Predictions of a model fitted to DFT (not calculations):

With ML-r2SCAN+rVV10 shifted to the HSE06 gap, we obtain for FrLiNpS3 [Cmcm] a refractive index at 589 nm of 2.34.
With ML-r2SCAN shifted to the HSE06 gap, we obtain for KCsCuP2O7 [P21/c] a refractive index at 589 nm of 1.58.
Calculations on WMo3Te6S2 [P3m1] with ML-r2SCAN+rVV10 shifted to the HSE06 gap yield a refractive index at 589 nm of 4.70.
Calculations on monoclinic Cs$_{4}$CuS$_{4}$ [#3] with ML-r2SCAN+rVV10 shifted to the HSE06 gap yield a refractive index at 589 nm of 2.09.
Calculations on trigonal Fr$_{3}$HCl$_{2}$ [#164] with ML-r2SCAN+rVV10 shifted to the HSE06 gap yield a refractive index at 589 nm of 1.69.
With ML-r2SCAN+U shifted to the HSE06 gap, we obtain for Fe2Cr3O12 [P21/c] a refractive index at 589 nm of 2.34.
With ML-r2SCAN+rVV10 shifted to the HSE06 gap, we obtain for monoclinic C$_{19}$H$_{15}$Nb$_{3}$OS [#4] a refractive index at 589 nm of 2.23.
Calculations on hexagonal Nd$_{3}$CuSiTe$_{7}$ [#173] with ML-r2SCAN shifted to the HSE06 gap yield a refractive index at 589 nm of 3.73.
With ML-r2SCAN+rVV10 shifted to the HSE06 gap, we obtain for triclinic ZnSb$_{3}$AsSe$_{4}$ [#1] a refractive index at 589 nm of 4.54.
Calculations on triclinic K$_{2}$SrPu$_{3}$O$_{12}$ [#2] with ML-r2SCAN shifted to the HSE06 gap yield a refractive index at 589 nm of 2.23.
Calculations on triclinic C$_{16}$H$_{16}$P$_{2}$O$_{3}$S [#2] with ML-r2SCAN+rVV10 shifted to the HSE06 gap yield a refractive index at 589 nm of 1.84.
With ML-r2SCAN+rVV10 shifted to the HSE06 gap, we obtain for Pb2SeO2F2 [P2/c] a refractive index at 589 nm of 2.17.
With ML-r2SCAN shifted to the HSE06 gap + SOC, we obtain for monoclinic PbCPH$_{6}$Br$_{3}$ [#6] a refractive index at 589 nm of 2.42.
Calculations on LaBr2F [P63/mmc] with ML-r2SCAN+rVV10 shifted to the HSE06 gap yield a refractive index at 589 nm of 1.92.
With ML-r2SCAN+rVV10 shifted to the HSE06 gap, we obtain for orthorhombic Be$_{5}$Al$_{2}$Ga$_{2}$Ag$_{2}$Te$_{10}$ [#31] a refractive index at 589 nm of 3.26.
With ML-r2SCAN+U+rVV10 shifted to the HSE06 gap, we obtain for tetragonal Cs$_{2}$PbI$_{5}$ [#123] a refractive index at 589 nm of 1.95.